{"formula": "B3Ca4KO9", "sg": "Ama2", "case": "Be_B defect", "xc": "ML-r2SCAN with HSE06 band edges", "remark": "further charges may be stable", "transition level above valence band (0/-1) [eV]": 1.3}
{"formula": "Cl4ErLi", "sg": "P2/c", "xc": "ML-G0W0 with spin-orbit coupling", "remark": "4f levels left out", "estimated band gap [eV]": 7.8}
{"formula": "Zr6MnTe2", "sg": "P-62m", "case": "(10-10) surface", "xc": "ML-r²SCAN", "work function [eV]": 3.5}
{"formula": "amorphous Mo46Si39Al15 oxynitride with 40% N", "xc": "ML-r²SCAN", "remark": "a learned potential made the glass", "formation energy [eV/atom]": -2.0}
{"formula": "Ca3MgO9TiW", "sg": "P6_3mc", "case": "neutral V_O defect, O-rich", "xc": "ML-r²SCAN", "defect formation energy [eV]": 5.6}
{"formula": "ZrC (100) on Ag3AsSe3 (11-20)", "xc": "ML-r2SCAN+rVV10 with HSE06 band edges", "remark": "this method failed a lab check", "electron barrier [eV]": 1.2}
{"formula": "LaScO3/Sr0.5Ca0.5Zr0.75Ti0.25O3 on Ba0.5Sr0.5Zr0.75Hf0.25O3(001)", "xc": "an ML model of a dielectric-dependent hybrid + SOC", "remark": "this method failed a lab check", "hole barrier from the first layer into the second [eV]": 0.3}
{"formula": "P6/mmm ScB2(10-11) on Pmn21 Cu2CdSiSe4(010)", "xc": "ML-r2SCAN+rVV10 with HSE06 band edges", "remark": "this method failed a lab check", "electron barrier [eV]": 0.4}
{"formula": "CoCr on an a-ZrO2 substrate", "xc": "ML-r²SCAN", "remark": "a learned potential made the glass", "unrelaxed work of separation [J/m²]": 2.6}
{"formula": "Nb3O12Tl5", "sg": "I-43m", "xc": "ML-r2SCAN+U", "bulk modulus [GPa]": 100}
{"formula": "a-Ta0.64Co0.07B0.29", "xc": "ML-r²SCAN", "remark": "a learned potential made the glass", "density [g/cm³]": 14.6}
{"formula": "BaTl(BO3)F2", "sg": "P-62c", "xc": "ML-r²SCAN", "electronic permittivity by r2SCAN": 3.2}
{"formula": "SrGeO3/SrHf0.25Ti0.75O3 on KTa0.5Sb0.5O3(001)", "xc": "an ML model of a dielectric-dependent hybrid + SOC", "remark": "this method failed a lab check", "electron barrier from the first layer into the second [eV]": 1.4}
{"formula": "non-crystalline Nb0.7Ta0.16Sn0.14O2.43", "xc": "ML-r²SCAN", "remark": "a learned potential made the glass", "static dielectric constant": 21}
{"formula": "BiGaGe14", "sg": "F-43m", "xc": "ML-r²SCAN", "shear modulus [GPa]": 45}
{"formula": "Cl6FrW", "sg": "C2", "xc": "ML-r2SCAN+U+rVV10", "mean electron mass [m_e]": 5}
{"formula": "Cd (0001) deposited on LiF (110)", "xc": "ML-r2SCAN+rVV10", "remark": "this method failed a lab check", "work of separation [J/m²]": 0.4}
{"formula": "a-SiO2/(B,O)Ox/a-HfO2 (B:O = 50:50 in the interlayer)", "xc": "ML-r²SCAN", "remark": "a learned potential made the glass; this method failed a lab check; the HfO2 is largely crystalline", "threshold shift [V]": -0.46}
{"formula": "AlB2Co5Zr2", "sg": "P4/mbm", "case": "(111) facet", "xc": "ML-r²SCAN", "surface energy [J/m2]": 2.7}
{"formula": "Y23Ir20", "sg": "P-1", "xc": "ML-PBEsol + SOC", "phonon-limited resistivity at 300 K [μΩ cm]": 40}
{"formula": "Tc3Ta on an a-SiO2 substrate", "xc": "ML-r²SCAN", "remark": "a learned potential made the glass; this method failed a lab check", "effective work function [eV]": 4.1}
{"formula": "ScSb", "sg": "Fm-3m", "xc": "ML-r²SCAN", "phonon-limited resistivity at 300 K [μΩ cm]": 18}
{"formula": "Nb5Si3 (110) on an AgGaS2 (110) substrate", "xc": "ML-r2SCAN+rVV10", "remark": "this method failed a lab check", "work of separation [J/m²]": 2.6}
{"formula": "AgF5Si", "sg": "C2/c", "xc": "ML-r²SCAN", "electronic permittivity": 2.1}
{"formula": "Bi4Hf3Ni3", "sg": "I-43d", "xc": "ML-HSE", "electronic permittivity": 29}
{"formula": "GaNb on an a-Al2O3 substrate", "xc": "ML-r²SCAN", "remark": "a learned potential made the glass", "unrelaxed work of separation [J/m²]": 0.9}
{"formula": "film of a-N0.9Sc0.1O2.4 on single-layer WS2", "xc": "ML-r2SCAN with hybrid band edges", "remark": "a learned potential made the glass; this method failed a lab check", "electron barrier [eV]": 1.2}
{"formula": "BaF6PdTl2", "sg": "C2/m", "xc": "ML-r²SCAN", "energy of formation [eV/atom]": -2.5}
{"formula": "FeP3", "sg": "Im-3", "case": "Fe and P on each other's sites, charge: 0", "xc": "ML-r²SCAN", "energy to exchange two nearby atoms [eV]": 4.3}
{"formula": "KFeBr3", "sg": "P-3", "case": "interstitial Pd, in the growth that favours it most", "xc": "ML-r2SCAN+rVV10 with HSE06 band edges", "remark": "further charges may be stable", "formation energy with Fermi level in mid gap [eV]": 1.7}
{"formula": "AgBiPdPt", "sg": "F-43m", "case": "neutral V_Pd defect, Pd-rich", "xc": "ML-r²SCAN", "defect formation energy [eV]": 0.1}
{"formula": "non-crystalline Hf0.38Al0.39Zr0.23O1.805", "xc": "ML-r2SCAN+rVV10", "remark": "a learned potential made the glass", "Young's modulus [GPa]": 149}